Machine-learning estimates, not calculations

Q: What does ML-predicted HSE06 give for the Na-S pair (NaIn–SP) in zinc-blende InP (space group #216)?
A: The binding energy (positive if they attract) (Fermi level at the valence band's top) is 0.7 eV.

Q: What does ML-estimated HSE06 give for Fe on Al's site next to Ge on Al's site in rhombohedral LaAlO3 (space group R-3c)?
A: The binding energy (positive if they attract) (Fe_Al(+2) + Ge_Al(+1) → Fe_Al–Ge_Al(+3)) is -0.24 eV.

Task: estimate the ML-estimated HSE06 result for the As-La pair (AsHf–LaHf) in monoclinic HfO₂.
Answer: binding energy (positive if they attract) (As_Hf(+1) + La_Hf(-1) → As_Hf–La_Hf(0)) 0.77 eV

Task: estimate the surrogate HSE06 result for the Be-Mn pair (Beᵢ–Mnᵢ) in β-SiC.
Answer: binding energy (positive if they attract) (Be_i(+2) + Mn_i(0) → Be_i–Mn_i(+2)) 0.83 eV

Q: What does estimated HSE06 give for the Be-N pair (BeIn–NO) in InGaZnO₄ (space group #10) (ordered alloy phase)?
A: The binding energy (positive if they attract) (Be_In(0) + N_O(+4) → Be_In–N_O(+4)) is 2.82 eV.

Q: What does ML-estimated HSE06 give for the Sb-N pair (Sb_Ga–Nᵢ) in wurtzite GaN?
A: The binding energy (positive if they attract) (Sb_Ga(+2) + N_i(0) → Sb_Ga–N_i(+2)) is -0.09 eV.

Q: What does ML-predicted HSE06 give for the Mg-Li pair (Mg_Mo–Liᵢ) in 2H-MoS₂ (space group #194)?
A: The binding energy (positive if they attract) (Fermi level at the conduction band's bottom) is 1.4 eV.

Task: estimate the ML-predicted HSE06 result for the Ga-Lu pair (GaSn–LuSn) in rutile SnO₂ (space group #136).
Answer: binding energy (positive if they attract) (Ga_Sn(-1) + Lu_Sn(-1) → Ga_Sn–Lu_Sn(-2)) -0.3 eV

Task: estimate the ML-HSE06 result for the F-Sb pair (FO–SbZr) in zircon (ZrSiO₄).
Answer: binding energy (positive if they attract) (F_O(-1) + Sb_Zr(-1) → F_O–Sb_Zr(-2)) 0.58 eV

Task: estimate the surrogate HSE06 result for Ta on Zr's site next to Te on O's site in monoclinic ZrO2 (space group P21/c).
Answer: binding energy (positive if they attract) (Ta_Zr(0) + Te_O(-2) → Ta_Zr–Te_O(-2)) 0.82 eV

Task: estimate the surrogate HSE06 result for the Sr-Ti pair (SrCd–TiCd) in sphalerite-type CdTe.
Answer: binding energy (positive if they attract) (Sr_Cd(0) + Ti_Cd(+2) → Sr_Cd–Ti_Cd(+2)) 0.1 eV

Q: What does ML-predicted HSE06 give for the Al-S pair (AlZn–SO) in wurtzite ZnO?
A: The binding energy (positive if they attract) (Fermi level at the conduction band's bottom) is -0.33 eV.

Q: What does estimated HSE06 give for the Ag-Ta pair (AgGe–TaGe) in rutile GeO₂?
A: The binding energy (positive if they attract) (Ag_Ge(0) + Ta_Ge(+1) → Ag_Ge–Ta_Ge(+1)) is 0.44 eV.

Task: estimate the surrogate HSE06 result for the N-Sn pair (NAs–SnAl) in cubic AlAs.
Answer: binding energy (positive if they attract) (N_As(0) + Sn_Al(+1) + e⁻ → N_As–Sn_Al(0)) 0.41 eV

Q: What does ML-HSE06 give for the P-vacancy pair (PLa–VO) in hexagonal La₂O₃ (space group #164)?
A: The binding energy (positive if they attract) (Fermi level at the conduction band's bottom) is 0.9 eV.

Q: What does ML-estimated HSE06 give for the H-O pair (Hᵢ–Oᵢ) in 2H-WSe₂ (space group #194)?
A: The binding energy (positive if they attract) (H_i(+1) + O_i(0) → H_i–O_i(+1)) is 0.38 eV.

Q: What does ML-HSE06 give for the C-Cl pair (Cᵢ–Clᵢ) in diamond-cubic Ge?
A: The binding energy (positive if they attract) (C_i(0) + Cl_i(0) → C_i–Cl_i(0)) is 1.58 eV.

Q: What does ML-predicted HSE06 give for the C-Sc pair (CO–ScGa) in monoclinic Ga₂O₃?
A: The binding energy (positive if they attract) (Fermi level at mid-gap) is -0.48 eV.

Q: What does estimated HSE06 give for the Ag-C pair (AgAl–CN) in 2H-AlN?
A: The binding energy (positive if they attract) (Ag_Al(-2) + C_N(-1) → Ag_Al–C_N(-3)) is -1.29 eV.

Q: What does ML-predicted HSE06 give for Te on O's site next to interstitial K in wurtzite BeO (space group P63mc)?
A: The binding energy (positive if they attract) (between neutral defects) is 1.15 eV.

Task: estimate the ML-HSE06 result for Pt on Si's site next to interstitial N in diamond cubic Si (space group Fd-3m).
Answer: binding energy (positive if they attract) (Pt_Si(0) + N_i(+1) → Pt_Si–N_i(+1)) 1.31 eV

Task: estimate the surrogate HSE06 result for La on Mg's site next to Re on Mg's site in MgO (space group Fm-3m).
Answer: binding energy (positive if they attract) (La_Mg(+1) + Re_Mg(+1) → La_Mg–Re_Mg(+2)) -0.25 eV

Task: estimate the estimated HSE06 result for the In-Y pair (InCa–YCa) in fluorite CaF₂.
Answer: binding energy (positive if they attract) (Fermi level at the conduction band's bottom) 0.04 eV

Task: estimate the ML-HSE06 result for Si on Ga's site next to interstitial Fe in zinc-blende GaAs (space group F-43m).
Answer: binding energy (positive if they attract) (between neutral defects) 0.08 eV